ML estimates for known or invented materials:

crystal & symmetry & method & lowest plasmon energy [eV] \\
\hline
monoclinic Ti₆Cu₂Ir₄Pd₃S₂₀ & Pm & ML-r²SCAN & 21 \\
monoclinic Mg₈WBi₂ & C2/m & ML-r²SCAN & 13 \\
Y5Ir2Pd & I4/mcm & ML-r²SCAN & 12 \\
tetragonal Pd₇PbBi₂S₂ & I4/mmm & ML-r²SCAN & 14 \\
tetragonal Ti₄NbN₄ & I4/m & ML-r²SCAN & 14 \\
LaAu2PaAl & P4/nmm & ML-r²SCAN & 12 \\
monoclinic InTi₂Te₄ & P2/m & ML-r2SCAN+rVV10 & 15 \\
La2RuMnGa4 & Amm2 & ML-r²SCAN & 14 \\